Machine-learning estimates, not calculations

zinc-blende GaAs, As_{Ga}-V_{As} associate | ML-predicted DFT-HSE06 | binding energy of the complex (positive = bound) for neutral pair from neutral constituents: 1.72 eV
β-Ga2O3, Ga_{i}-K_{i} associate | ML-DFT-HSE06 | binding energy of the complex (positive = bound) for neutral pair from neutral constituents: -0.17 eV
baddeleyite-type HfO2, F_{O}-Nb_{Hf} associate | estimated DFT-HSE06 (remark: shallow levels aren't counted) | transition level ε(+/0) measured down from the CBM: 1.57 eV
cubic ZnS, Si_{Zn}-V_{S} associate | ML-DFT-HSE06 | binding energy of the complex (positive = bound) for Si_{Zn}²⁺ + V_{S}²⁺ ⇌ (Si_{Zn}-V_{S})⁴⁺: -1.77 eV
α-quartz SiO2 [P3221, no. 154], N_{O}-Cu_{i} associate | surrogate DFT-HSE06 | binding energy of the complex (positive = bound) for neutral pair from neutral constituents: 4.74 eV
wurtzite AlN [P63mc], Li on Al's site next to Ta on Al's site | ML-DFT-HSE06 (remark: shallow levels aren't counted) | transition level ε(0/−) measured down from the CBM: 1.02 eV
bixbyite In2O3, Si_{i} migration, q = +2 | ML-DFT-r2SCAN | migration barrier: 1.57 eV
sapphire (Al2O3), Sn_{Al}-Zn_{Al} associate | estimated DFT-HSE06 (remark: shallow levels aren't counted) | transition level ε(0/2−) measured from the VBM: 6.29 eV